- Na<sub>4</sub>NpO<sub>5</sub> [I4/m, no. 87]: ML-DFT-r2SCAN electronic permittivity 3.5
- Cu<sub>17</sub>Cd<sub>7</sub>O<sub>24</sub> [Pmm2, no. 25]: ML-DFT-r2SCAN electron effective mass 2.1 m_e
- CsGaTiO<sub>4</sub> [Cm, no. 8], (100)-oriented surface, from the bulk band edges: ML-DFT-r2SCAN ionization potential 6.2 eV
- Si<sub>0.40625</sub>Ge<sub>0.59375</sub>/GaP heterojunction grown on Si<sub>0.625</sub>Ge<sub>0.375</sub>(001): ML-HSE06 with spin–orbit coupling (remark: this method failed a lab check) hole barrier from the first layer into the second 0.6 eV
- NaSrPS4 [Pnma]: ML-DFT-HSE06 estimated band gap 3.4 eV
- crystalline W<sub>3</sub>MoN<sub>4</sub>/amorphous SiO<sub>2</sub>: ML-DFT-r2SCAN (remark: a learned potential made the glass; this method failed a lab check) effective work function 5.0 eV
- largely disordered Ti<sub>3</sub>Sc/amorphous Al<sub>2</sub>O<sub>3</sub>: ML-DFT-r2SCAN (remark: a learned potential made the glass) unrelaxed work of separation 4.7 J/m²
- La<sub>3</sub>In/AlGaN<sub>2</sub> (10-10) contact: ML-r²SCAN with HSE06 band edges (remark: this method failed a lab check) electron barrier 1.8 eV
- Fe<sub>75</sub>Si<sub>9</sub>B<sub>8</sub>Nb<sub>8</sub> metallic glass: ML-DFT-r2SCAN (remark: a learned potential made the glass) density 7.4 g/cm³
- Ce2Te5 [Cmcm], (130) surface: ML-RPBE adsorption energy of H by RPBE 0.4 eV
- Li<sub>3</sub>Fe<sub>2</sub>V<sub>3</sub>O<sub>10</sub> [P1, no. 1]: ML-r²SCAN+U shear modulus 59 GPa
- Fe<sub>72</sub>Si<sub>17</sub>B<sub>11</sub> metallic glass: ML-DFT-r2SCAN (remark: a learned potential made the glass) density 6.9 g/cm³